Estimates, from a fitted model

For each compound: ML-estimated melting point [kelvin]; ML-estimated energy of formation [eV/atom]; ML-estimated highest phonon frequency [cm⁻¹]
Ba<sub>5</sub>Ga<sub>4</sub>Te<sub>4</sub>S<sub>7</sub>, 1315 -1.6 390
ZnPdCl<sub>4</sub>, 589 -1.0 390
RbSrBr3, 966 -2.3 170
As5In3, 963 -0.17 240
AlTm2, 1371 -0.38 240
BaGa<sub>3.92</sub>In<sub>0.08</sub>Se<sub>7</sub>, 1294 -1.1 300
SiAgPt, 1266 -0.37 360
HfCu (Cmcm), 1403 -0.19 170
Sr<sub>2</sub>Cr<sub>5</sub>Te<sub>3</sub>Mo<sub>3</sub>O<sub>26</sub>, 1356 -2.1 930
Ni<sub>0.837</sub>Mg<sub>0.093</sub>S, 1291 -0.55 380
Bi<sub>5</sub>Br<sub>8</sub>, 601 -0.62 170
BaTb<sub>4</sub>Ti<sub>2</sub>Te<sub>4</sub>S<sub>7</sub>, 1616 -1.8 370
Cu<sub>12</sub>P<sub>4</sub>S<sub>13</sub>, 1021 -0.32 500
NdBr<sub>2</sub>, 1105 -2.0 190
Mo<sub>2.06</sub>S<sub>2.4</sub>Se<sub>0.6</sub>, 1478 -0.79 430
K<sub>3</sub>As<sub>2</sub>F<sub>9</sub>, 595 -2.6 610
Li6Sm3NbFe2, 783 0.03 340
ordered In<sub>0.125</sub>Ga<sub>0.875</sub>Sb (F-43m), 890 -0.19 230
CBr<sub>3</sub>, 274 0.00 920
Ho<sub>5</sub>Ga<sub>3</sub>, 1518 -0.61 190
Sn<sub>2</sub>H<sub>2</sub>S<sub>3</sub>, 567 -0.29 1700
PNi<sub>2</sub>Sn, 1164 -0.43 370
CdCu, 1021 -0.04 160
Li<sub>8</sub>CO<sub>6</sub>, 1212 -2.1 1400
Cr<sub>3</sub>Ni<sub>7</sub> (C2/m), 1517 0.00 280
Na<sub>2</sub>H<sub>5</sub>F<sub>7</sub>, 346 -2.1 2000
Fe<sub>3</sub>In<sub>2</sub>Se<sub>2</sub>, 982 -0.23 270
SbSCl, 638 -0.62 340
Sc<sub>2</sub>FeTe<sub>4</sub> (Fd-3m), 1444 -1.0 240
BiAs<sub>4</sub>S<sub>5</sub>F<sub>5</sub>, 605 -1.1 490
Zr<sub>2</sub>MoO<sub>7</sub>, 1829 -3.0 910
Br6RbTa, 677 -1.3 240